Estimates, from a fitted model

Columns: ML-estimated band gap [eV]; ML-estimated Debye characteristic temperature [K]; ML-estimated heat of formation [eV/atom]; ML-estimated heat conductivity [W/(m K)]
Te₂Mo₂.₉₂W₀.₀₈Se₇Br₁₀ | 1.47, 143, -0.45, 0.75
MnCu₂SiSe₄ | 2.24, 241, -0.52, 1.5
Cr₂Ag₁₁Sb₃S₁₃ | 1.33, 167, -0.31, 0.25
Mg2BiVO6 | 2.94, 393, -2.4, 2.2
FeSeI₇ | 1.30, 107, -0.13, 0.77
Lu₀.₇VDy₀.₃O₄ | 3.64, 406, -3.1, 6.3
Hf₀.₂Ti₀.₈Se₂ | 0.09, 224, -1.3, 2.6
BaZnSnSe4 | 2.28, 189, -1.1, 0.9
AgCuHgSiSe₄ | 1.24, 193, -0.33, 0.58
Al₀.₉Ga₀.₁As₀.₅₅Sb₀.₄₅ | 1.57, 332, -0.41, 10
Na₂Ca₀.₇₅Zn₀.₂₅P₄O₁₂ | 7.13, 468, -2.6, 1.7
Si₂Ag₂HgSe₆ | 1.83, 176, -0.39, 0.39
RbFe₃Se₄Br₂ | 1.02, 164, -0.71, 1.7
Sr0.75Ca0.25TiO3 | 3.28, 555, -3.5, 3.8
LaInSeSO | 1.81, 238, -2.1, 1.7
BLiOS | 4.86, 401, -1.8, 6.1
LaSBr | 3.67, 224, -2.5, 1.1
MgGeAsP | 1.85, 333, -0.36, 10
K₂Al₃AgSe₆ | 2.76, 197, -1.2, 0.72
Y0.05Lu0.95SF | 3.44, 314, -3.2, 3.1
Sr₄LiH₉ | 3.74, 408, -0.58, 2.7
BaSbO₂I | 3.29, 183, -2.1, 1.1
Mn1.8Ga0.2TeSe | 1.66, 196, -0.64, 1.4
Fe0.01Mn0.0376OSc0.05Zn0.9024 | 3.33, 421, -1.9, 8
CsGd₂Tl₃Te₅ | 1.28, 129, -1.0, 0.51
Ag₃PbSb₃O₇ | 2.41, 209, -1.0, 0.76
Hg₀.₉₉Cd₀.₀₁Ga₄Sb₄Se | 0.52, 229, -0.25, 2.7
Rb₇Tl₂AuBr₁₆ | 1.55, 115, -1.3, 0.36
Ca2V4(WO6)3 | 1.66, 422, -2.6, 2.3
Li2Al2SnSe6 | 2.48, 231, -1.0, 1.7
KCa₂Ta₃O₁₀ (Pna2₁, orthorhombic) | 4.05, 416, -3.1, 1.7
Ca₄AlAgO₆ | 4.09, 472, -2.9, 2.3